Machine-learning estimates, not calculations

Q: What does ML-r2SCAN+rVV10 give for the cubic BaSnO3(100)/TiO2(100) (P42/mnm) interface?
A: The work of interfacial separation is 1.64 J/m2.

Q: What does ML-r2SCAN+rVV10 give for the trigonal Ta2C(0001)/tetragonal MnAl(001) interface?
A: The work of interfacial separation is 4.66 J/m2.

Task: estimate the ML-r2SCAN+rVV10 result for the tetragonal Ir3Si(001)/NaCl-type ErAs(100) interface.
Answer: work of interfacial separation 2.97 J/m2

Task: estimate the ML-r2SCAN+rVV10 result for the tetragonal Nb4O5(201)/cubic ZrO2(111) interface (remark: this method failed a lab check: work of separation).
Answer: work of interfacial separation 1.41 J/m2

Q: What does ML-r2SCAN+rVV10 give for the fcc Au(110)/cubic TbNiSb(100) interface (remark: this method failed a lab check: work of separation)?
A: The work of interfacial separation is 2.26 J/m2.

Task: estimate the ML-r2SCAN+rVV10 result for P4/mmm NbIr(100) on R-3m Pt2Te3(0001).
Answer: work of interfacial separation 1.99 J/m2

Task: estimate the ML-r2SCAN+rVV10 result for the tetragonal SrGa4(112)/tetragonal Ni3P(100) interface.
Answer: work of interfacial separation 2.49 J/m2

Q: What does ML-r2SCAN+rVV10 give for P-6m2 WN(10-12) on Cmce Ba2PdF6(100) (remark: this method failed a lab check: work of separation)?
A: The work of interfacial separation is 1.79 J/m2.

Q: What does ML-r2SCAN+rVV10 give for the Pu2C3-type Y2C3(100)/cubic ScSb(100) interface?
A: The work of interfacial separation is 1.55 J/m2.

Q: What does ML-r2SCAN+rVV10 give for the tetragonal Mo5Si3(100)/SiO2(001) (P41212) interface (remark: this method failed a lab check: work of separation)?
A: The work of interfacial separation is 2.4 J/m2.

Task: estimate the ML-r2SCAN+rVV10 result for Cr(110) bonded to LaOCl(001) (remark: this method failed a lab check: a work of adhesion's change between two substrates).
Answer: work of separation (WoS) 0.74 J/m2

Task: estimate the ML-r2SCAN+rVV10 result for the tetragonal BaTiO3(110)/monoclinic MgWO4(010) interface.
Answer: work of interfacial separation 0.85 J/m2